{"compound": "TbHfSbO4Mn", "space_group": "P21/c", "method": "ML-HSE06", "remark": "4f levels left out", "estimated Eg [eV]": 0.61}
{"compound": "In3ZnSc3", "space_group": "Cmcm", "method": "ML-r2SCAN", "intraband plasma frequency [eV]": 2.98}
{"compound": "Imma BaAg2(112) on C2/c BS2(100)", "method": "ML-r2SCAN+rVV10 with HSE06 band edges", "remark": "this method failed a lab check", "Schottky barrier Φn [eV]": 0.81}
{"compound": "Co2TaMn", "space_group": "P4/mmm", "method": "ML-r2SCAN", "compression modulus [GPa]": 193}
{"compound": "Pt2Ca2Sb", "space_group": "C2/c", "method": "ML-r2SCAN", "modulus of rigidity (G) [GPa]": 33.4}
{"compound": "crystalline Mg3Cu on amorphous HfO2", "method": "ML-r2SCAN", "remark": "a learned potential made the glass; this method failed a lab check", "effective work function [eV]": 3.37}
{"compound": "TiV3W2", "space_group": "P-3m1", "method": "ML-r2SCAN", "orientation-averaged linear expansion coefficient α(300 K) [ppm/K]": 6.3}
{"compound": "Ni5Sn2Se7", "space_group": "C2", "system": "(001) surface", "method": "ML-r2SCAN", "WF [eV]": 5.04}